Estimated by a model fitted to DFT

film of TiSi$_2$(001) [Cmcm] on cubic KZnF$_3$(110) / surrogate r²SCAN+rVV10 (remark: this method failed a lab check: work of separation) / work of separation (WoS): 0.93 J/m^2